# Estimates from a network trained on simulations

We ran ML-r²SCAN+rVV10 on a film of gallium phosphide (110) on copper antimony disulfide (001) (remark: this method failed a lab check) and found that its work of separation is 0.62 J/m².